Formula, Symmetry, System, Method, Remark, Result
Td-WTe2, -, -, ML-r2SCAN+rVV10, -, mean linear thermal expansion at 300 K 9.6 ppm/K
SrSi6N8, "Imm2, #44", "C-on-N substitution, at the allowed chemical potentials that minimize its formation energy", ML-r2SCAN with HSE06 band edges, further charges may be stable, formation energy with Fermi level in mid gap 1.30 eV
a-B0.74Zr0.11K0.08Hf0.07O1.51, -, -, ML-r2SCAN with HSE06's shift, a learned potential made the glass; this method failed a lab check, estimated Tauc gap 6.10 eV
RuNdCaO4, "Aem2, #39", -, ML-r2SCAN+U, 4f levels left out, estimated band gap 0.20 eV